Surrogate-model predictions

With ML-HSE06, we obtain for O at the Ge position next to the Si vacancy in zinc-blende Si₀.₅Ge₀.₅ in F4̄3m (atomically ordered alloy) an E_b for O_Ge⁰ + V_Si⁻ ⇌ (O_Ge–V_Si)⁻ (positive = bound) of 2.55 eV.
Calculations on diffusion of In-site Al via In vacancies in indium phosphide InP (charge state -3) with estimated HSE06 yield a migration barrier of 2.32 eV.
With ML-HSE06, we obtain for Ag at the Zr position next to N at the O position in baddeleyite (ZrO₂) an E_b for Ag_Zr³⁻ + N_O⁻ ⇌ (Ag_Zr–N_O)⁴⁻ (positive = bound) of -0.62 eV.
With ML-estimated HSE06, we obtain for As at the N position next to Cl at the N position in sinoite (Si₂N₂O) an E_b for As_N⁰ + Cl_N²⁺ ⇌ (As_N–Cl_N)²⁺ (positive = bound) of 0.27 eV.
With ML-predicted HSE06, we obtain for Ca at the Si position next to the O self-interstitial in alpha-quartz SiO₂ in P3₂21 (remark: shallow levels aren't counted) a transition level ε(0/−) measured from the VBM of 2.66 eV.
Calculations on Zr on Ga's site next to interstitial Li in zinc-blende GaAs in F-43m with ML-estimated HSE06 yield an E_b for neutral pair from neutral constituents (positive = bound) of 0.01 eV.
With ML-HSE06, we obtain for N on O's site next to interstitial N in β-Ga2O3 in C2/m an E_b for neutral pair from neutral constituents (positive = bound) of 1.61 eV.
Calculations on Nb at the B position next to a Fe interstitial defect in c-BAs with estimated HSE06 yield an E_b for Fermi energy at mid-gap (positive = bound) of 0.52 eV.
With ML-predicted HSE06, we obtain for vanadium at the Si position next to a Li interstitial defect in 4H-SiC (remark: shallow levels aren't counted) a transition level ε(+/0) measured down from the CBM of 1.77 eV.
With ML-HSE06, we obtain for P at the Se position next to a F interstitial defect in 2H-WSe₂ an E_b for P_Se⁰ + Fᵢ⁻ ⇌ (P_Se–Fᵢ)⁻ (positive = bound) of 0.18 eV.
Calculations on Sc at the Al position next to the Al vacancy in aluminum arsenide AlAs with estimated HSE06 (remark: shallow levels aren't counted) yield a transition level ε(−/2−) measured from the VBM of 1.05 eV.
With ML-HSE06, we obtain for Fe at the Mg position next to Y at the Mg position in magnesium oxide MgO (remark: shallow levels aren't counted) a transition level ε(2+/+) measured down from the CBM of 3.63 eV.
With ML-HSE06, we obtain for Ag at the Zn position next to Cu at the Zn position in zinc oxide ZnO an E_b for neutral pair from neutral constituents (positive = bound) of 0.26 eV.
Calculations on S at the O position next to Sn at the Sc position in C-type Sc₂O₃ with ML-estimated HSE06 yield an E_b for Fermi energy at the conduction band edge (positive = bound) of 0.47 eV.
With estimated HSE06, we obtain for Hf on Ga's site next to Mo on Ga's site in wurtzite GaN in P63mc an E_b for Fermi energy at mid-gap (positive = bound) of -0.22 eV.
With estimated HSE06, we obtain for Ga at the Ge position next to Na at the Ge position in rutile GeO₂ in P4₂/mnm an E_b for Fermi energy at mid-gap (positive = bound) of -0.72 eV.